1. Mg2TiZn2Pd5 in P4/mmm, (103) surface: an ML model of the study of adsorption in HSE06 (starting from r2SCAN+rVV10's structures) HSE06 adsorption energy of S -2.24 eV
2. junction between In0.4375Ga0.5625As0.8125P0.1875 and AlAs0.25Sb0.75, strained to InP (001): ML-HSE06+SOC (remark: this method failed a lab check) barrier height for holes going from the first layer to the second layer -0.26 eV
3. hexagonal NaPoP in No. 186: ML-r2SCAN bulk modulus K 23.9 GPa
4. amorphous Si0.46La0.38Al0.09Ti0.07O1.77: an ML model of a learned potential ρ_mass 4.12 g/cm^3
5. Mg3Al2Si3O12 in Ia-3d, Ga on Al's site: ML-r2SCAN with HSE06 band edges (remark: further charges may be stable) (+/0) level relative to the valence band maximum 1.01 eV
6. orthorhombic Ag2NiPO4 in No. 26: ML-r2SCAN+U bulk modulus K 105 GPa
7. NiSb2/Si (110) contact: ML-r2SCAN interfacial energy σ 0.61 J/m^2
8. tetragonal BaMoO4 in No. 88: ML-HSE06 static k value 9.5
9. amorphous Ti0.69Te0.18Ta0.13O2.06: ML-r2SCAN+rVV10 (remark: a learned potential made the glass) Young's modulus (Y) 95 GPa
10. hexagonal CoPdAs in No. 189: ML-r2SCAN, from the Fermi surface ⟨ωp⟩ 2.21 eV
11. Ba3La4InGeO3 in R-3m, (10-14) surface: ML-r2SCAN+rVV10 vacuum work function 2.41 eV
12. Cd20TeSe3S16 in P3m1: ML-r2SCAN+rVV10 effective mass of electrons 0.155 m₀